These calculated values have been blurred a little, so none is exact

diamond-cubic C, Sn<sub>i</sub> diffusion, net charge 0, unpaired electrons: 2
functional: approximate r²SCAN
remark: If the spin changes on the way, to 0 unpaired electrons, the barrier in r2SCAN could be as low as 5.76 eV; If the spin changes on the way, to 0 unpaired electrons, the barrier in HSE06 could be as low as 5.79 eV; In r2SCAN, in the smaller cell, this record's own spin lies at only 5.92 eV at the highest saddle of the path with 0 unpaired electrons
migration barrier (in all three dimensions): 6.78 eV

Sc2O3 (space group Ia-3), W migration by the interstitial mechanism, bixbyite, charge +6
functional: approximate HSE
remark: r2SCAN's barrier changed by -1.05 eV from the smaller supercell to the larger, so it may not be converged in the cell's size; In r2SCAN a form with the displaced host atom further from the guest, or the host further rearranged, lies up to 1.3 eV below the lowest compact form
migration barrier (in all three dimensions): 2.44 eV

MgO (space group Fm-3m), Ga migration by the interstitial mechanism, rock-salt, charge +3
functional: approximate HSE
migration barrier (in all three dimensions): 0.85 eV

CdTe (space group F-43m), Mg migration by the vacancy mechanism, zinc-blende, on Cd's site, paired with a vacancy of Cd, charge -2
functional: approximate r²SCAN
migration barrier (in all three dimensions): 1.29 eV

fluorite-type CaF<sub>2</sub>, Br<sub>i</sub> diffusion, singly positive
functional: approximate r²SCAN
migration barrier (in all three dimensions): 1.61 eV

gallium phosphide (GaP), Na<sub>i</sub> diffusion, singly positive
functional: approximate HSE
migration barrier (in all three dimensions): 1.35 eV

monoclinic ZrO<sub>2</sub>, F<sub>i</sub> diffusion, singly negative
functional: approximate r²SCAN
remark: The lowest form's or the saddle's largest moves, in the smaller cell and then in HSE06, add up to over 0.8 Å, so HSE06's value is less sure
migration barrier (within the (1 0 0) plane): 1.12 eV

Si, Zn<sub>i</sub> diffusion, doubly positive
functional: approximate r²SCAN
migration barrier (in all three dimensions): 0.21 eV

GaN (space group P63mc), S migration by the vacancy mechanism, wurtzite, on N's site, paired with a vacancy of N, charge +2
functional: approximate r²SCAN
remark: The guest and the vacancy have formal charges of one sign, so they may repel, and be kept together only by the definition
migration barrier (within the (0 0 1) plane): 4.05 eV

bixbyite Y<sub>2</sub>O<sub>3</sub>, Mo<sub>i</sub> diffusion, doubly positive, unpaired electrons: 2
functional: approximate r²SCAN
remark: If the spin changes on the way, to 4 unpaired electrons, the barrier in r2SCAN could be as low as 2.21 eV; If the spin changes on the way, to 4 unpaired electrons, the barrier in HSE06 could be as low as 2.28 eV
migration barrier (in all three dimensions): 2.5 eV

gallium antimonide (GaSb), gallium-vacancy-assisted migration of gallium-site boron, triply negative
functional: approximate r²SCAN
migration barrier (in all three dimensions): 2.16 eV

rhombohedral YOF, Pt<sub>i</sub> diffusion, net charge 0
functional: approximate r²SCAN
migration barrier (within the (0 0 1) plane): 1.48 eV

zinc-blende BN, Be<sub>i</sub> diffusion, doubly positive
functional: approximate r²SCAN
migration barrier (in all three dimensions): 1.95 eV

orthorhombic YF<sub>3</sub>, As<sub>i</sub> diffusion, singly negative
functional: approximate r²SCAN
migration barrier (in all three dimensions): 0.79 eV

monoclinic HfO<sub>2</sub>, Au<sub>i</sub> diffusion, singly negative
functional: approximate HSE
remark: The r2SCAN search in 96 sites also met a path whose top is at only about 1.6 eV
migration barrier (within the (1 0 0) plane): 2.37 eV

orthorhombic NiSi, silicon-vacancy-assisted migration of silicon-site arsenic
functional: approximate r²SCAN
migration barrier (along [0 1 0]): 1.52 eV

indium phosphide (InP), indium-vacancy-assisted migration of indium-site magnesium, net charge -4
functional: approximate r²SCAN
remark: The guest and the vacancy have formal charges of one sign, so they may repel, and be kept together only by the definition; In r2SCAN a form with the empty site further from the guest, or the host further rearranged, lies up to 0.2 eV below the lowest compact form
migration barrier (in all three dimensions): 1.52 eV

Al2O3 (space group R-3c), Zr migration by the vacancy mechanism, corundum, on Al's site, paired with a vacancy of Al, charge -2
functional: approximate HSE
migration barrier (in all three dimensions): 2.81 eV

TiN (space group Fm-3m), Pd migration by the vacancy mechanism, rock-salt, on Ti's site, paired with a vacancy of Ti
functional: approximate r²SCAN
migration barrier (in all three dimensions): 2.81 eV

rutile TiO<sub>2</sub>, Au<sub>i</sub> diffusion, triply positive
functional: approximate HSE
remark: The test that the top is a first-order saddle didn't settle
migration barrier (along [0 0 1]): 0.83 eV

tetragonal SrTiO<sub>3</sub>, Li<sub>i</sub> diffusion, singly positive
functional: approximate r²SCAN
migration barrier (in all three dimensions): 0.6 eV

α-quartz GeO<sub>2</sub>, Ti<sub>i</sub> diffusion, net charge +4
functional: approximate r²SCAN
migration barrier (along [0 0 1]): 0.97 eV

BeO (space group P63mc), F migration by the vacancy mechanism, wurtzite, on O's site, paired with a vacancy of O, charge +3
functional: approximate r²SCAN
remark: The guest and the vacancy have formal charges of one sign, so they may repel, and be kept together only by the definition
migration barrier (within the (0 0 1) plane): 2.55 eV

ZnTe (space group F-43m), Ge migration by the interstitial mechanism, zinc-blende, charge 0
functional: approximate HSE
remark: The lowest form's or the saddle's largest moves, in the smaller cell and then in HSE06, add up to over 0.8 Å, so HSE06's value is less sure
migration barrier (in all three dimensions): 0.27 eV

SiC (space group P63mc), Pd migration by the interstitial mechanism, 4H, charge 0
functional: approximate r²SCAN
migration barrier (within the (0 0 1) plane): 0.73 eV

zinc-blende ZnS, Ga<sub>i</sub> diffusion, singly positive
functional: approximate r²SCAN
migration barrier (in all three dimensions): 0.44 eV

InGaAs2 (space group P-4m2), Cl migration by the interstitial mechanism, ordered zinc-blende, charge -1
functional: approximate HSE
remark: The lowest form's or the saddle's largest moves, in the smaller cell and then in HSE06, add up to over 0.8 Å, so HSE06's value is less sure
migration barrier (within the (0 0 1) plane): 0.65 eV

rock-salt ZrN, nitrogen-vacancy-assisted migration of nitrogen-site arsenic
functional: approximate r²SCAN
migration barrier (in all three dimensions): 3.96 eV

aluminum nitride (AlN), He<sub>i</sub> diffusion, net charge 0
functional: approximate r²SCAN
migration barrier (along [0 0 1]): 1.66 eV

β-Si<sub>3</sub>N<sub>4</sub>, Pd<sub>i</sub> diffusion, net charge 0
functional: approximate r²SCAN
migration barrier (along [0 0 1]): 0.38 eV

ordered ferroelectric Hf<sub>0.5</sub>Zr<sub>0.5</sub>O<sub>2</sub>, H<sub>i</sub> diffusion, singly negative
functional: approximate r²SCAN
migration barrier (along [0 0 1]): 0.76 eV

Cu, copper-vacancy-assisted migration of copper-site tantalum
functional: approximate r²SCAN
migration barrier (in all three dimensions): 0.39 eV